Ce2Sc2Si4Ni9 (space group #63)
functional: ML-r2SCAN meta-GGA
predicted E_g: 0.00 eV

La10Mg4Sn5O30 (space group #87)
functional: ML-optB86b-vdW
E_f: -2.91 eV per atom

Zn40GaFe4Ag7Rh28 (space group #42)
functional: ML-r2SCAN meta-GGA
predicted E_g: 0.00 eV

Ca4V2O9 (space group #165)
functional: ML-r2SCAN meta-GGA
remark: without LO-TO splitting
maximum zone-center phonon frequency (no LO-TO splitting): 754 cm-1